## Sb (01-12)/single-layer MoSSe (Se side down)
ML-r2SCAN+rVV10 results
unrelaxed work of separation: 0.36 J/m²

## amorphous La48B36Zn16 oxide
ML-r2SCAN with HSE06's shift results
remark: a learned potential made the glass; this method failed a lab check
estimated Tauc gap: 5.44 eV

## FeLa in I41/amd, tetragonal, (100) surface plane
ML-r2SCAN meta-GGA results
work function: 2.60 eV

## Ca2Sr2RaF10 in R-3m, rhombohedral
ML-r2SCAN meta-GGA results
bulk modulus: 75 GPa

## GaAsSb (Sb content 93.75%)/GaAs heterojunction, pseudomorphic on In0.9375Ga0.0625P(001)
ML-HSE06 with spin–orbit coupling results
remark: this method failed a lab check
electron barrier from the first layer into the second: -0.57 eV

## PbMn2O6 in I4/m, tetragonal
ML-r2SCAN meta-GGA results
hole mass: 4.7 m_e

## La2O2At in I4/mmm, tetragonal, neutral O vacancy, O-rich chemical potentials
ML-r2SCAN meta-GGA results
formation energy: 6.48 eV

## amorphous La68Ti25Cu7 oxide
ML-r2SCAN meta-GGA results
remark: a learned potential made the glass
static dielectric constant: 24.6

## BeMgSe2 in I-42d, tetragonal
ML-HSEsol results
static dielectric constant: 7.4

## Zn2InAs2 in P-3m1
ML-r2SCAN meta-GGA results
shear modulus: 23.2 GPa

## As3Os3Pb2Se5 in Pmmm, orthorhombic
ML-r2SCAN meta-GGA results
resistivity at 300 K: 116 μΩ cm

## TiGe2O6 in P-31m, trigonal, (0001) surface plane
ML-r2SCAN meta-GGA results
ionization potential: 8.47 eV

## In0.75Al0.25As/Al0.3125Ga0.6875As on AlSb(001)
ML-HSE06 with spin–orbit coupling results
remark: this method failed a lab check
electron barrier from the first layer into the second: 0.13 eV

## amorphous Si57La43 oxynitride with 14% N
ML-r2SCAN meta-GGA results
remark: a learned potential made the glass
formation energy: -3.03 eV/atom

## Sc2YN3 in P-3m1, trigonal, N self-interstitial
ML-r2SCAN with HSE06 band edges results
remark: further charges may be stable
transition level above valence band (+1/0): 0.64 eV

## RbFeSiO4 in Pbca
ML-r2SCAN+U results
bulk modulus: 44.4 GPa

## Hf4N5 in C2/m, monoclinic, (401) surface plane
ML-RPBE results
adsorption energy of S by RPBE: -1.26 eV

## a-NdLaO3/4H-SiC interface
ML-r2SCAN with hybrid band edges results
remark: a learned potential made the glass; this method failed a lab check; 4f levels left out
electron barrier: -0.09 eV

## ZnO (10-10) with a WB overlayer
ML-r2SCAN with HSE06 band edges results
remark: this method failed a lab check
electron barrier: -0.04 eV

## Sn3Pb2S8 in C2/m, monoclinic
ML-r2SCAN+rVV10 results
formation energy: -0.53 eV/atom

## In10Ni4Lu5 in P4/mbm, tetragonal
ML-r2SCAN meta-GGA results
bulk modulus: 84 GPa

## Bi3La5O12 in P212121, orthorhombic
ML-r2SCAN+U results
bulk modulus: 73 GPa

## ZnSr22Sb2O29 in Pc, monoclinic
ML-r2SCAN meta-GGA results
estimated band gap: 1.16 eV

## amorphous Si0.5Hf0.5OxNy (N/(N+O) = 0.6)
ML-r2SCAN+rVV10 results
remark: a learned potential made the glass
formation energy: -2.12 eV/atom

## Tl2Al3Mg4N3O3F26 in Ima2, orthorhombic
ML-r2SCAN+rVV10 results
shear modulus: 29.8 GPa

## Mo4AlSe8 in I-4, tetragonal, migration of the Al interstitial, ion charge: 1, path: the easiest
ML-r2SCAN on a learned potential's paths results
migration barrier: 0.81 eV

## Ag8SiS6 in Pmn21, orthorhombic, interstitial H, Δμ at the growth limit of lowest defect ΔHf
ML-r2SCAN with HSE06 band edges results
remark: further charges may be stable
formation energy with Fermi level in mid gap: 0.98 eV

## Zr4Co2O11 in C2/c, monoclinic, substitutional Ni on the Co site
ML-r2SCAN with HSE06 band edges results
remark: further charges may be stable
transition level above valence band (+1/0): 1.10 eV

## tetragonal TiAl (001) deposited on rhombohedral GeTe (11-20)
ML-r2SCAN+rVV10 results
remark: this method failed a lab check
work of separation: 3.18 J/m²

## PtNiSr3O6 in R-3c, rhombohedral, (11-20) surface plane, from the bulk band edges
ML-HSE06 hybrid DFT results
ionization potential: 3.84 eV

## Al2Fe3Ge3 in P-1, triclinic
ML-r2SCAN meta-GGA results
remark: without LO-TO splitting
highest zone-center phonon: 412 cm-1

## Hf5Si3 in I4/mcm, tetragonal, (321) surface plane
ML-r2SCAN meta-GGA results
work function: 3.85 eV